Machine-learning estimates, not calculations

Q: What does estimated r2SCAN+rVV10 give for the TiGe$_{2}$(111)/Li$_{2}$Te(111) interface (remark: this method failed a lab check: work of separation)?
A: The interface separation energy is 0.44 J m⁻².